Estimated by a model fitted to DFT

Task: estimate the ML-estimated r²SCAN+rVV10 result for Cmcm HfSi2(010) on P6/mmm CoSn(0001).
Answer: work of separation 4.22 J/m²

Task: estimate the ML-estimated r²SCAN+rVV10 result for tetragonal BaWO4(112) grown on β-CdUO4(010).
Answer: work of separation 0.64 J/m²

Task: estimate the ML-estimated r²SCAN+rVV10 result for hexagonal Zn(0001) grown on monoclinic Ta2Se3(10-1).
Answer: work of separation 0.58 J/m²

Task: estimate the ML-estimated r²SCAN+rVV10 result for Fm-3m Cs2GeF6(110) on Fm-3m PbSe(110).
Answer: work of separation 0.34 J/m²

Q: What does ML-estimated r²SCAN+rVV10 give for cubic LuNiSb(100) grown on rhombohedral CuGaO2(01-12)?
A: The work of separation is 1.45 J/m².

Task: estimate the ML-estimated r²SCAN+rVV10 result for cubic BaNbO3(111) grown on CaCu5-type YCo5(0001).
Answer: work of separation 3.32 J/m²

Task: estimate the ML-estimated r²SCAN+rVV10 result for Cmcm InI(010) on R-3c AlF3(01-12).
Answer: work of separation 0.2 J/m²

Q: What does ML-estimated r²SCAN+rVV10 give for pyrite-type RuSe2(100) grown on tetragonal Ba2CaWO6(110)?
A: The work of separation is 0.72 J/m².

Q: What does ML-estimated r²SCAN+rVV10 give for I-43d Y2C3(110) on Pm-3m PbTiO3(100) (remark: this method failed a lab check: work of separation)?
A: The work of separation is 2.99 J/m².

Task: estimate the ML-estimated r²SCAN+rVV10 result for the Zr(0001)–OsO2(110) interface (remark: this method has passed no lab check, and failed one on pairs that react).
Answer: work of separation 5.51 J/m²

Task: estimate the ML-estimated r²SCAN+rVV10 result for hexagonal Mg(10-10) grown on rhombohedral CrBr3(0001) (remark: this method failed a lab check: work of separation).
Answer: work of separation 0.27 J/m²

Task: estimate the ML-estimated r²SCAN+rVV10 result for tetragonal ZrSiS(001) grown on β-ThCl4(101) (remark: this method failed a lab check: work of separation).
Answer: work of separation 0.25 J/m²

Task: estimate the ML-estimated r²SCAN+rVV10 result for hexagonal Ta4AlC3(0001) grown on tetragonal Pt3Ge(101).
Answer: work of separation 5.03 J/m²

Q: What does ML-estimated r²SCAN+rVV10 give for tetragonal SrNb4O6(001) grown on hexagonal Cr2AlC(10-10)?
A: The work of separation is 1.02 J/m².

Q: What does ML-estimated r²SCAN+rVV10 give for rhombohedral NaYS2(0001) grown on rhombohedral Ba2PCl(0001)?
A: The work of separation is 0.15 J/m².

Q: What does ML-estimated r²SCAN+rVV10 give for TaN(10-10) (P-6m2) grown on hexagonal MoS2(0001) (remark: this method failed a lab check: work of separation)?
A: The work of separation is 0.46 J/m².

Q: What does ML-estimated r²SCAN+rVV10 give for fcc Cu(111) grown on half-Heusler TaRuSb(110) (remark: this method failed a lab check: work of separation)?
A: The work of separation is 3.1 J/m².

Task: estimate the ML-estimated r²SCAN+rVV10 result for orthorhombic Sb2S3(101) grown on rhombohedral LaAlO3(11-20).
Answer: work of separation 0.54 J/m²

Task: estimate the ML-estimated r²SCAN+rVV10 result for D022 NbGa3(001) grown on L12 HfIr3(100).
Answer: work of separation 6.07 J/m²

Q: What does ML-estimated r²SCAN+rVV10 give for Immm Ti3B4(001) on P-3m1 Er2O2Se(0001) (remark: this method failed a lab check: work of separation)?
A: The work of separation is 2.08 J/m².

Task: estimate the ML-estimated r²SCAN+rVV10 result for F-43m BN(110) on Pnma InSbS3(001).
Answer: work of separation 0.4 J/m²

Task: estimate the ML-estimated r²SCAN+rVV10 result for L12 HfIr3(100) grown on cubic GaAs(110) (remark: this method failed a lab check: work of separation).
Answer: work of separation 3.38 J/m²

Task: estimate the ML-estimated r²SCAN+rVV10 result for rhombohedral Sr3P2O8(0001) grown on γ-AgI(111)B.
Answer: work of separation 0.29 J/m²

Q: What does ML-estimated r²SCAN+rVV10 give for Pm-3m ScAl3(100) on Fm-3m NaCl(110) (remark: this method failed a lab check: work of separation)?
A: The work of separation is 0.46 J/m².

Q: What does ML-estimated r²SCAN+rVV10 give for I41md NbAs(001) on Fm-3m PbTe(100) (remark: this method failed a lab check: work of separation)?
A: The work of separation is 2.29 J/m².

Task: estimate the ML-estimated r²SCAN+rVV10 result for the Ag(111)–Na2O(111) interface (remark: this method failed a lab check: a work of adhesion's change between two substrates).
Answer: work of separation 0.55 J/m²

Q: What does ML-estimated r²SCAN+rVV10 give for tetragonal BaNb4O6(001) grown on cubic CoSi(100)?
A: The work of separation is 2.14 J/m².

Q: What does ML-estimated r²SCAN+rVV10 give for tetragonal Co2B(101) grown on hexagonal Ho(0001)?
A: The work of separation is 4.08 J/m².

Q: What does ML-estimated r²SCAN+rVV10 give for hexagonal NbSe2(0001) grown on tetragonal FeGa3(111) (remark: this method failed a lab check: work of separation)?
A: The work of separation is 1.25 J/m².

Q: What does ML-estimated r²SCAN+rVV10 give for tetragonal Ta2Se(001) grown on hexagonal ZnO(10-10) (remark: this method failed a lab check: work of separation)?
A: The work of separation is 0.62 J/m².

Task: estimate the ML-estimated r²SCAN+rVV10 result for rhombohedral SrSn2As2(0001) grown on tetragonal TaO2(101).
Answer: work of separation 0.63 J/m²

Q: What does ML-estimated r²SCAN+rVV10 give for cubic MgPd(100) grown on defect chalcopyrite ZnIn2Se4(001) (remark: this method failed a lab check: work of separation)?
A: The work of separation is 1.68 J/m².